Compound; Theory; Remark; Density ρ [g/cm³]
melt-quenched amorphous zirconium hafnium tantalum lanthanum oxide (Zr0.32Hf0.32Ta0.23La0.13O2.05); ML-r2SCAN+rVV10; a learned potential made the glass; 7.46
melt-quenched amorphous TaON (36.3 at.% Ta, 9.6 at.% O and 54.1 at.% N); ML-r2SCAN+rVV10; a learned potential made the glass; 9.72
melt-quenched amorphous Se-Te-As-S (28 at.% Te, 16 at.% As and 16 at.% S, balance Se); ML-r2SCAN+rVV10; a learned potential made the glass; 4.54
amorphous Ge38Si26Te26Al10 oxide; ML-r2SCAN+rVV10; a learned potential made the glass; 3.87